| crystal | symmetry | system | functional | remark | result |
|---|---|---|---|---|---|
| nickel tantalate (NiTa₂O₆) | Pmmm | - | ML-r2SCAN and HSE06 | - | electronic part of the relative permittivity (εel) 4.91 |
| YNi₂P₂ (1 0 3) | I4/mmm | - | ML-r²SCAN | - | NH₃ adsorption energy (r2SCAN) -0.99 eV |
| Fm-3m CoSi2(110) on P3121 BaZnO2(0001) | - | - | ML-r2SCAN+rVV10 | this method failed a lab check | work of separation per unit area 2.03 J/m^2 |
| Ni(001)/PbO(001) (litharge structure) | - | - | ML-r2SCAN+rVV10 with HSE06 band edges | - | n-SBH 0.73 eV |
| HfZr3Cu2 | P4mm | (100) surface | ML-r²SCAN | - | vacuum work function 3.56 eV |
| non-crystalline B₇₃N₂₇ (2.123 g/cm3) | - | - | ML-r2SCAN+rVV10 | a learned potential made the glass | elastic modulus 227 GPa |
| crystalline TaZrN2 on amorphous HfSiO4 with 4.5 O/nm² between them | - | - | ML-r²SCAN | a learned potential made the glass | unrelaxed W_sep 3.29 J/m^2 |
| YGa₄Au₃O₁₂ | Im-3 | - | ML-r2SCAN+U | - | modulus of elasticity in shear 105 GPa |